Ca3CoGa (space group Cmcm) was studied in ML-r2SCAN, where its unscreened Drude plasma energy equals 2.38 eV.
Within ML-r2SCAN, monoclinic Ca2AlAsPt9Au (space group C2, No. 5) is found to have an unscreened Drude plasma energy of 3.36 eV.
Within ML-r2SCAN, tetragonal HgMoTi2 (space group P4/mmm, No. 123) is found to have an unscreened Drude plasma energy of 4.29 eV.
Hf2RhGe2 (space group P4/mbm) was studied in ML-r2SCAN, where its unscreened Drude plasma energy equals 2.48 eV.